Machine-learning estimates, not calculations

compound  symmetry  system  theory  remark  result
ZnGaInO4  P2/m  Ba_{In}–W_{In} pair, ordered arrangement of the alloy atoms  ML-DFT-HSE06  shallow levels aren't counted  (2+/+) thermodynamic transition level above the valence band edge 2.43 eV
cassiterite (SnO2)  -  Mg_{Sn}–C_{i} pair  surrogate DFT-HSE06  -  Eb for Fermi energy at mid-gap (energy cost of separating the pair) 4.93 eV